Estimates for ideal, clean interfaces

## orthorhombic ZrSi (010)/cubic antiperovskite K3OI (100) stack
ML-r2SCAN+rVV10 results
remark: this method failed a lab check: work of separation
work of interfacial separation: 1.36 J/m²